Predictions of a model fitted to DFT for possibly hypothetical materials (not calculations):

- SrIn2SnN4 (space group Pmn21), (110) surface: an ML model of the study of adsorption in HSE06+D4 (starting from r2SCAN+rVV10's structures) adsorption energy of S by HSE06+D4 -0.90 eV
- Fe contact on β-Ga$_2$O$_3$(001): ML-r2SCAN with HSE06 band edges (remark: this method failed a lab check) electron barrier 0.62 eV
- CaSn$_2$O$_5$(011) slab (space group No. 2), from the bulk band edges: ML-DFT (r2SCAN) ionization energy 6.95 eV
- Re(0001)/TiSi(110) (FeB type): ML-r2SCAN+rVV10 (remark: this method failed a lab check) work of separation 4.03 J/m²